Calculated results with some random noise added

approximate r2SCAN predicts that the interstitial Sn atom in the 0 charge state in θ-Al2O3 has a migration energy (along [0 1 0]) of 0.88 eV.
approximate HSE06 predicts that Zr at a site normally held by Y directly beside Ca occupying one Y site in bixbyite Y2O3 has a position of the 0/-1 level above the VBM of 5.37 eV.
approximate HSE06 gives interstitial O directly beside a vacancy on the Ge sublattice in zinc-blende SiGe (space group F-43m) (an ordered alloy) (remark: v_Ge–O_i can rearrange into a lower defect; v_Ge(0) can rearrange into a lower defect) a binding energy of the 0 complex of 2.51 eV.
approximate HSE06 gives a complex of Ga at a Zr site and Ti in place of one Zr atom in monoclinic ZrO2 a binding energy, neutral complex from neutral partners of 0.5 eV.
approximate HSE06 predicts that a nearest-neighbor pair of Si on the Hf site and Mg replacing a Hf atom in monoclinic HfO2 (remark: some electrons of Mg_Hf–Si_Hf(-4) may be the host's own; Mg_Hf–Si_Hf(-4) may not be converged; some electrons of Si_Hf(-2) may be the host's own) has a binding energy for Mg_Hf(-2) + Si_Hf(-2) → Mg_Hf–Si_Hf(-4) of -0.2 eV.
approximate r2SCAN predicts that mobile interstitial B [+3] in Si2N2O (orthorhombic) has a migration enthalpy (along [0 0 1]) of 1.53 eV.
approximate HSE06 predicts that the F_i defect next to one Ca atom in place of a host Ga atom in wurtzite GaN (space group P63mc) (remark: Ca_Ga–F_i can rearrange into a lower defect; F_i can rearrange into a lower defect) has a binding energy (positive if they attract) (Ca_Ga(-1) + F_i(0) → Ca_Ga–F_i(-1)) of 1.12 eV.
approximate HSE06 gives vacancy-mediated tin diffusion in ZnS (space group F-43m) (zinc-blende, on Zn's site, paired with a vacancy of Zn, charge 0) a kinetic barrier to long-range diffusion (in all three dimensions) of 1.24 eV.
approximate HSE06 predicts that N on As's site next to a vacancy of As in zinc-blende GaAs (space group F-43m) (remark: N_As–v_As can rearrange into a lower defect; v_As can rearrange into a lower defect) has a binding energy of the pair in charge state +1 of 0.21 eV.
approximate HSE06 predicts that a Mg_Si substitution next to a K interstitial in alpha-quartz SiO2 (space group P3221) (remark: the host may rearrange around Mg_Si–K_i(-3); Mg_Si–K_i(-3) may not be converged; at or just beyond a band edge in HSE06) has a ε(-1/-3) above the valence band maximum of 7.85 eV.
approximate HSE06 predicts that O vacancy in wurtzite BeO (space group P63mc) has a transition level for +1/0 relative to the VBM of 4.74 eV.
approximate HSE06 gives a vacancy on the Zr sublattice paired with a single F atom replacing O at nearest-neighbour distance in Hf0.5Zr0.5O2 in hafnia's polar orthorhombic form, with Hf and Zr in alternate (001) planes (remark: F_O–v_Zr(+1) can rearrange into a lower defect; the host may rearrange around F_O–v_Zr(+1); F_O–v_Zr can rearrange into a lower defect; v_Zr(0) can rearrange into a lower defect; the host may rearrange around v_Zr(0); v_Zr can rearrange into a lower defect) a binding energy of the complex formed via F_O(+1) + v_Zr(0) → F_O–v_Zr(+1) of 0.4 eV.